Estimates, from a fitted model

Table. ML-estimated high-frequency dielectric constant.
SrNb$_{2}$Co$_{3}$O$_{9}$ (strontium niobium cobalt oxide) = 4.78
In3Ag3PbS7 = 8.1
In$_{0.8}$Ga$_{0.2}$P (indium gallium phosphide) = 9.3
Pt$_{3}$N$_{4}$ (platinum nitride) = 14.6
Co$_{3}$AgB$_{6}$F$_{25}$ = 1.90
PNO$_{4}$ = 2.63
In2Se4Pt (Fd-3m) = 9.1
Ir$_{0.67}$Se$_{1.9}$O$_{0.1}$ = 14.3
CeP$_{12}$Co$_{4}$ = 21.5
Li$_{2}$CaP$_{4}$O$_{12}$ = 2.49
La$_{2}$Zn$_{6}$InGa$_{2}$P$_{9}$ = 11.7
CsFe(WO$_{4}$)$_{2}$ (P$\bar{3}$m1) = 3.49
Pb$_{1.83}$Mg$_{0.31}$Nb$_{1.69}$O$_{6.39}$ (lead magnesium niobium oxide) = 5.7
Y$_{5}$O$_{4}$(TeO$_{3}$)$_{2}$Cl$_{3}$ = 3.67
Ag$_{0.4}$BaCu$_{1.6}$S$_{4}$Sn (P3$_{1}$) = 6.1
Sc0.33Ho0.67AsO4 = 3.41
GaAs0.49P0.51 = 9.8
YAg$_{2}$I$_{3}$Br$_{2}$ = 4.49
Ge$_{2}$P$_{2}$S$_{4}$Se = 6.5
ZnBiF$_{5}$ (zinc bismuth fluoride) = 2.76
AlS$_{2}$Tl = 6.0
Cu$_{2}$H$_{2}$Mg$_{2}$O$_{11}$Te$_{2}$ = 3.47
KSiNbO5 (Pnma) = 3.45
GdBS$_{3}$ (Pnma) = 6.3
Mn$_{7}$BiS$_{12}$ (manganese bismuth sulfide) = 10.0
Zr$_{0.34}$Mg$_{0.66}$Br$_{3.23}$ (zirconium magnesium bromide) = 3.67
MnHfF$_{6}$ (manganese hafnium fluoride) = 1.99
Al2FeF9 = 2.00
BaSb2B2O7 = 3.67
Rb$_{2}$Sr(SeO$_{4}$)$_{2}$ = 2.70
KTaS$_{3}$ (potassium tantalum sulfide) = 7.3
N$_{2}$Br$_{3}$ (C2/m) = 4.51